Learned estimates of DFT results:

We ran ML-DFT (PBEsol) on a (011)-oriented MgPd8Al2 surface (Immm, #71) and found that its surface energy is 1.7 J/m². We ran ML-r2SCAN+rVV10 with HSE06 band edges on R-3 ZnSnF6(01-12) grown on P21/c ZnAs2(100) and found that its valence offset (film less substrate) is -5.8 eV. When AlAs/In0.75Al0.25P on GaAs(001) is calculated with ML-HSE06+SOC (remark: this method failed a lab check), the electron barrier from the first layer into the second is 0.1 eV. When YGa4B8As3O24 (P21, #4) is calculated with ML-DFT (r2SCAN), the static dielectric constant is 9. We ran ML-r2SCAN with hybrid band edges on the SiGe–a-Hf3N4 interface (remark: a learned potential made the glass; this method failed a lab check) and found that its electron barrier is 0.8 eV. When a neutral missing S atom (VS) in Lu5GaS9 (P-1, #2) (S-rich conditions) is calculated with ML-DFT (r2SCAN), the formation energy is 3.9 eV. We ran ML-DFT (r2SCAN) on HfTi3Au4 (P4mm, #99) and found that its predicted band gap is 0.0 eV. We ran ML-DFT (r2SCAN) on Ag2CdSiO4 (I-4, #82) (remark: without LO-TO splitting) and found that its highest zone-center phonon frequency is 875 cm⁻¹. We ran ML-DFT (r2SCAN) on TmNi4Ru (P-6m2, #187) and found that its formation energy is -0.3 eV per atom. We ran ML-hybrid DFT (HSE06) on Ra2Sr3ReN5 (R-3m) and found that its predicted band gap is 1.4 eV. When Co-Y-W metallic glass (19 at.% Y and 5 at.% W, balance Co) is calculated with ML-DFT (r2SCAN) (remark: a learned potential made the glass), the formation energy is 0.1 eV/atom. When SrTa2Nb3 (P4/mmm, #123) is calculated with ML-DFT (r2SCAN), the plasma frequency is 4.2 eV. When a (101)-oriented AcCu3 surface (Pnma, #62) is calculated with an ML model of the study of adsorption in HSE06 (starting from r2SCAN's structures), the adsorption energy of CO by HSE06 is -1.3 eV. When SrLa4Cu5O12 (P4/m, #83) is calculated with ML-DFT (r2SCAN), the formation energy is -2.3 eV per atom. When K6OTe2 (P-3m1, #164) is calculated with ML-r2SCAN+rVV10, the shear modulus is 11 GPa. We ran ML-r2SCAN+U on SrNi2V2O8 (R-3, #148) (remark: without LO-TO splitting) and found that its highest zone-center phonon frequency is 938 cm⁻¹.